Estimates, from a fitted model

ML-estimated formation enthalpy [eV per atom]:
PbV4 = 0.02
ErCd = -0.39
Ag₂S₃Se = -0.10
AsCo₃ = -0.14
Ir1.21S0.06Se1.94 = -0.38
Cu₄Y₃ = -0.27
Se₀.₉₅Te₀.₀₅ [P3₁21, no. 152] = 0.01
sulphur dichloride = -0.26